Rough figures, taken from calculations and perturbed at random.

Within the approximate r²SCAN (VASP, relaxed) approximation, the segregation energy from the bulk for substitutional Sb on Si site 1 (1 Ge and 3 Si neighbors) in layer 3 of the a-Ti0.33(Si,Ge)0.67/Si0.5Ge0.5 interface (sample 3) takes the value -0.4 eV.
When Be in place of Ge or Si at the interface of Si0.5Ge0.5 on Si(110) (1.19×10¹⁴ per cm²) (remark: the alloy is an ordered stand-in) is treated with approximate r²SCAN, the partition energy (inside Si0.5Ge0.5 less inside Si) is -0.7 eV.
Q: What is the approximate HSE binding energy (positive if they attract) (between neutral defects) for O on C's site next to interstitial C in C (Fd-3m)? A: 9.6 eV.
The approximate r²SCAN functional places the migration barrier (within the (0 0 1) plane) for vacancy-mediated sulfur diffusion on the oxygen sublattice in wurtzite BeO (neutral) (remark: At the highest saddle the closed shell isn't the lowest electronic state) at 5.04 eV.
Modelling tungsten hopping between interstitial positions in polar orthorhombic HfO2 (+2 charge state) with approximate r²SCAN, one finds that the upper bound on the migration barrier (in all three dimensions) is 3.94 eV.
Q: What is the approximate r²SCAN+rVV10 work of separation for P-62m Pt2Ge(10-10) on C2/c MgGeO3(110) (remark: this method failed a lab check: work of separation)? A: about 1.40 J/m².
The approximate HSE result for the binding energy (positive if they attract) (between neutral defects) of Si on Hf's site next to interstitial F in monoclinic HfO2 (P21/c) (remark: the host may rearrange around Si_Hf–F_i(0); Si_Hf–F_i can rearrange into a lower defect; the host may rearrange around F_i(0); F_i can rearrange into a lower defect) is 0.9 eV.
Property: segregation energy (from the interior of GaAs); system: Mg substituting for Al or Ga at the Al0.5Ga0.5As/GaAs(001) interface (1.56 x 10^14 cm^-2); approximate r²SCAN value: about 0.0 eV.
Our approximate HSE estimate of the metastable transition level above valence band (-1/-2) for a substitutional fluorine impurity at the oxygen site complexed with a substitutional phosphorus impurity at the silicon site in ZrSiO4 (I41/amd) is about 5.3 eV.
The short answer is that the approximate r²SCAN+rVV10 with HSE06 band edges conduction offset (film less substrate) for P63/mmc BaNiO3(10-10) on Pnma LaCrO3(110) is -2.13 eV.
Going by approximate PBE0, the transition level above valence band (+1/0) for a substitutional hafnium impurity at the aluminum site complexed with a substitutional sulfur impurity at the nitrogen site in wurtzite AlN should be about 5.17 eV.
For reference, the approximate r²SCAN (VASP, unrelaxed, k points: 8) segregation energy from the bulk for the As-doped a-Ti0.33Si0.67/Si contact (sample 3, dopant on Si site 1 in plane 4, with 4 Si neighbors) is -0.42 eV.
The free energy of segregation to grain boundaries for Br solute in Al at 550 K, according to approximate r²SCAN, is -1.7 eV.
In approximate r²SCAN, the shift of the band offsets (GaP less Si) associated with interstitial O at the GaP/Si(001) interface (0.84 x 10^14 cm^-2) is about 0.01 eV.
Evaluating the migration barrier (within the (0 0 1) plane) for palladium hopping between interstitial positions in 4H-SiC (neutral) with approximate r²SCAN gives 0.89 eV.
